Calculated results with some random noise added

approximate HSE06 gives a complex of Sc substituting for Si and a C atom at an interstitial site in 4H-SiC (space group P63mc) a binding energy with the Fermi level at mid-gap of 1.11 eV.
approximate HSE06 gives the N_O-Ta_Hf complex in HfZrO4 (space group Pc) (an ordered alloy) (remark: the host may rearrange around N_O–Ta_Hf(+6); N_O–Ta_Hf(+6) may not be converged; the host may rearrange around N_O(+5); N_O(+5) may not be converged) a binding energy of the pair in charge state +6 of -0.24 eV.
approximate HSE06 gives a complex of Se in place of one Si atom and a vacancy on the Si site in silicon a binding energy (positive if they attract) (Se_Si(+1) + v_Si(0) → Se_Si–v_Si(+1)) of 2.45 eV.
approximate HSE06 predicts that Al on Ga's site next to F on O's site in InGaZnO4 (space group P2/m) (an ordered alloy) has a complex binding energy with E_F at the valence band's top of 0.12 eV.
approximate HSE06 gives the 1NN complex of the O monovacancy with a vacant Ge site in α-quartz GeO2 (remark: the host may rearrange around v_Ge–v_O(-4); v_Ge–v_O(-4) may not be converged; v_Ge–v_O can rearrange into a lower defect; v_Ge(-4) may not be converged; v_Ge can rearrange into a lower defect) a pair binding energy for a Fermi level at the conduction band's bottom of 1.44 eV.
approximate HSE06 gives the nearest-neighbour configuration of a single Si atom replacing Hf and Sr occupying one Hf site in HfO2 (space group Pca21) (remark: the host may rearrange around Si_Hf–Sr_Hf(0)) an association energy for Si_Hf(0) + Sr_Hf(0) → Si_Hf–Sr_Hf(0) of 1.4 eV.
approximate HSE06 predicts that a complex of La at an Al site and La on the Al site in corundum (Al2O3) has a fixed-charge binding energy (q = +2) of 0.38 eV.
approximate HSE06 predicts that the 1NN complex of the F_O substitutional defect with a vacant O site in cubic Sc2O3 has a neutral complex dissociation energy of 0.57 eV.
approximate HSE06 gives Ge at a site normally held by Zr adjacent to Si substituting for Zr in monoclinic ZrO2 (remark: some electrons of Si_Zr(-2) may be the host's own) an equilibrium binding energy at the conduction band's bottom of 0.04 eV.
approximate HSE06 predicts that B at an Al site next to a Ga atom occupying an Al site in wurtzite AlN has a binding energy (attraction positive) for B_Al(+1) + Ga_Al(0) → B_Al–Ga_Al(+1) of 0.17 eV.
approximate HSE06 predicts that the Zn_Ga substitutional defect as a nearest neighbour of Te substituting for As in CuAu-I ordered InGaAs2 (space group P-4m2) (an ordered alloy) has a binding energy for all-neutral constituents of 1.09 eV.
approximate HSE06 gives a gallium vacancy beside a selenium atom occupying an arsenic site in zinc-blende GaAs (remark: v_Ga can rearrange into a lower defect) an association energy for Se_As(+1) + v_Ga(-1) → Se_As–v_Ga(0) of 0.83 eV.
approximate HSE06 predicts that a V_Ga vacancy beside a Mn_Ga substitution in wurtzite GaN (space group P63mc) has a binding energy associated with Mn_Ga(+1) + v_Ga(+1) → Mn_Ga–v_Ga(+2) of 0.43 eV.
approximate HSE06 predicts that a vacant Si site beside P replacing a Si atom in SiGe, ordered as zinc blende (the real alloy is random) (remark: P_Si–v_Si can rearrange into a lower defect; P_Si(+1) can rearrange into a lower defect) has a binding energy in the neutral charge state of 1.43 eV.
approximate HSE06 predicts that a Sn atom occupying a Si site next to a Cu interstitial in α-quartz SiO2 (remark: the host may rearrange around Sn_Si–Cu_i(-1); the host may rearrange around Cu_i(-1)) has a binding energy (positive if they attract) (Sn_Si(0) + Cu_i(-1) → Sn_Si–Cu_i(-1)) of 2.8 eV.
approximate HSE06 gives the first-neighbour pair formed by the O-on-S substitution and O occupying one S site in 2H-MoS2 (space group P63/mmc) a neutral-state association energy of -0.21 eV.